Learned estimates of DFT results for materials that may not exist (not first-principles results)

tetragonal BeCdGe2As4 [#82] was studied in ML-r2SCAN and r2SCAN+rVV10, where its optical dielectric constant equals 13.

Within ML-HSE06+SOC, the junction between ZnO and Ga0.9375Al0.0625N grown on Al0.125Ga0.875N(10−10) (remark: this method failed a lab check) is found to have a barrier height for holes going from ZnO to Al0.0625Ga0.9375N of 0.1 eV.

In on Ta's site in InTaN2 [Pna21] was studied in ML-HSE06 (remark: further charges may be stable), where its (0/-1) thermodynamic transition level above the valence band edge equals 0.8 eV.

glassy Sb21Te17Se62 was studied in ML-r2SCAN+rVV10 (remark: a learned potential made the glass), where its formation energy equals 0.0 eV per atom.

Within ML-r2SCAN+rVV10, triclinic C18H26F12CuNb2P2S2 [#2] is found to have a valence-band hole effective mass of 16 m_e.

β-Ga2O3(001) contacted by MoIr3 was studied in ML-r2SCAN with HSE06 band edges (remark: this method failed a lab check), where its electron injection barrier equals 0.9 eV.

Ge at the As position (Ge_As) in orthorhombic AgAsO2F2 [#65] was studied in an ML model of the study of a defect (r2SCAN, against HSE06's band edges) (remark: further charges may be stable), where its energy of formation of the defect with the Fermi energy at the gap centre, in the growth limit that favours it equals 0.9 eV.

Within an ML model of a dielectric-dependent hybrid+SOC, the junction between LaSc0.25Al0.75O3 and Sr0.5Ba0.5TiO3 grown on PbHf0.5Sn0.5O3(001) (remark: this method failed a lab check) is found to have a barrier height for holes going from LaAl0.75Sc0.25O3 to Ba0.5Sr0.5TiO3 of -0.3 eV.

Within ML-r2SCAN+rVV10, monoclinic ordered Cs3.5Rb3.5SrMgH11 [#4] is found to have a G-modulus of 9 GPa.

tetragonal Sb3PTe6 [#107] was studied in ML-r2SCAN+rVV10 (remark: without LO-TO splitting), where its ω_max(Γ) equals 305 cm⁻¹.

cubic GeTeSe [#206] was studied in ML-HSE06, where its estimated electronic band gap equals 1.2 eV.

A (110) slab of cubic Li15Zn4 [#220] was studied in ML-RPBE, where its hydrogen adsorption energy calculated with the RPBE functional equals -0.5 eV.